Predictions of a model fitted to DFT for possibly hypothetical materials.

crystal & space group & functional & T$_{MF}$ [K] \\
\hline
K2Rb4Tl2Fe3BO12 & I-4 & ML-r2SCAN+U & 262 \\